Surrogate-model predictions

{"formula": "m-O2Zr", "case": "fluorine–lithium complex (F_{O}–Li_{i})", "xc": "estimated hybrid DFT (HSE06)", "remark": "shallow levels aren't counted", "(+1/0) CTL above the VBM [eV]": 4.81}
{"formula": "β-Ga2O3", "case": "magnesium–strontium complex (MgGa–SrGa)", "xc": "ML-hybrid DFT (HSE06)", "association energy ((Mg_{Ga}-Sr_{Ga})^+1 formed from Mg_{Ga}^0 + Sr_{Ga}^+1, > 0 is attractive) [eV]": 0.76}
{"formula": "rock-salt CTa", "case": "diffusion of the Mo_{C}-Vac_{C} complex", "xc": "ML-predicted DFT (r2SCAN)", "migration barrier [eV]": 4.02}
{"formula": "cubic diamond (C)", "case": "sulfur–fluorine complex (S_{C}–F_{i})", "xc": "ML-predicted hybrid DFT (HSE06)", "association energy ((S_{C}-F_{i})^+1 formed from S_{C}^+2 + F_{i}^-1, > 0 is attractive) [eV]": 2.75}
{"formula": "o-HfO2", "sg": "Pca2_1", "case": "tin–strontium complex (SnHf–SrHf)", "xc": "surrogate hybrid DFT (HSE06)", "remark": "shallow levels aren't counted", "(+1/0) CTL above the VBM [eV]": 0.66}
{"formula": "beta-N4Si3", "case": "hafnium–tantalum complex (HfSi–TaSi)", "xc": "ML-estimated hybrid DFT (HSE06)", "remark": "shallow levels aren't counted", "(0/-1) CTL above the VBM [eV]": 4.14}
{"formula": "tetragonal O3SrTi", "case": "beryllium–vacancy complex (BeSr–VO)", "xc": "surrogate hybrid DFT (HSE06)", "association energy ((Be_{Sr}-Vac_{O})^+2 formed from Be_{Sr}^0 + Vac_{O}^+2, > 0 is attractive) [eV]": 0.3}
{"formula": "zinc-blende SiGe", "sg": "F-43m", "case": "As on Si's site next to Zn on Si's site, an ordered alloy", "xc": "ML-predicted hybrid DFT (HSE06)", "association energy ((As_{Si}-Zn_{Si})^0 formed from As_{Si}^+1 + Zn_{Si}^-1, > 0 is attractive) [eV]": 0.38}
{"formula": "diamond-cubic Si", "case": "indium interstitial migration, charge state -1", "xc": "ML-estimated hybrid DFT (HSE06)", "migration barrier [eV]": 0.95}
{"formula": "c-In2O3", "case": "tellurium–tungsten complex (TeO–WIn)", "xc": "ML-estimated hybrid DFT (HSE06)", "association energy ((Te_{O}-W_{In})^+2 formed from Te_{O}^0 + W_{In}^+3 + e⁻, > 0 is attractive) [eV]": 0.43}
{"formula": "bixbyite O3Y2", "case": "zirconium–carbon complex (Zr_{Y}–C_{i})", "xc": "ML-hybrid DFT (HSE06)", "remark": "shallow levels aren't counted", "(0/-1) CTL above the VBM [eV]": 3.49}
{"formula": "alpha-Al2O3", "sg": "R-3c", "case": "Lu on Al's site next to Zr on Al's site", "xc": "surrogate hybrid DFT (HSE06)", "association energy ((Lu_{Al}-Zr_{Al})^0 formed from Lu_{Al}^0 + Zr_{Al}^0, > 0 is attractive) [eV]": 0.4}
{"formula": "4H-SiC", "sg": "P63mc", "case": "Sc on C's site next to interstitial C", "xc": "ML-predicted hybrid DFT (HSE06)", "association energy (Fermi level at the conduction band minimum, > 0 is attractive) [eV]": 0.39}
{"formula": "fluorite-type CaF2", "case": "lanthanum interstitial migration, charge state +3", "xc": "ML-hybrid DFT (HSE06)", "migration barrier [eV]": 2.98}
{"formula": "HfZrO4", "sg": "Pc", "case": "O on Zr's site next to a vacancy of Zr, an ordered alloy", "xc": "ML-predicted hybrid DFT (HSE06)", "association energy ((O_{Zr}-Vac_{Zr})^+1 formed from O_{Zr}^+1 + Vac_{Zr}^0, > 0 is attractive) [eV]": 1.06}
{"formula": "hexagonal La2O3", "sg": "P-3m1", "case": "Mo on La's site next to O on La's site", "xc": "ML-hybrid DFT (HSE06)", "remark": "shallow levels aren't counted", "(-5/-6) CTL above the VBM [eV]": 4.83}